Estimated by a model fitted to DFT

Task: estimate the surrogate HSE06 result for Be on C's site next to Re on Si's site in 4H-SiC.
Answer: pair binding energy for a Fermi level at the valence band's top 1.69 eV

Q: What does ML-HSE06 give for As on O's site next to Sn on Ga's site in monoclinic Ga2O3?
A: The Fermi-level-dependent binding energy at the conduction band's bottom is 0.6 eV.

Q: What does ML-HSE06 give for Fe on Al's site next to Ge on Al's site in wurtzite AlN (P63mc)?
A: The binding energy (positive if they attract) (Fe_Al(-1) + Ge_Al(+1) → Fe_Al–Ge_Al(0)) is 0.62 eV.

Task: estimate the ML-estimated HSE06 result for the nearest-neighbour pair of Ta on the Zr sublattice and Mn at a site normally held by Zr in monoclinic ZrO2.
Answer: fixed-charge binding energy for Mn_Zr(-1) + Ta_Zr(+1) → Mn_Zr–Ta_Zr(0) 0.3 eV

Task: estimate the ML-predicted HSE06 result for a vacant Ti site with Zr at a site normally held by Ti as its nearest neighbour in anatase TiO2.
Answer: energy lowering upon pairing, Zr_Ti(0) + v_Ti(-4) → Zr_Ti–v_Ti(-4) 0.07 eV

Task: estimate the ML-estimated HSE06 result for the As-on-O substitution adjacent to one O atom in an interstitial position in hexagonal La2O3.
Answer: binding energy evaluated at the conduction band's bottom 0.23 eV

Q: What does estimated HSE06 give for a complex of As replacing an O atom and interstitial C in rhombohedral LaAlO3 (R-3c)?
A: The binding energy (positive if they attract) (between neutral defects) is 1.7 eV.

Task: estimate the ML-predicted HSE06 result for the first-neighbour pair formed by Al occupying one B site and Nb substituting for B in hexagonal BN.
Answer: binding energy of the +2 complex 0.42 eV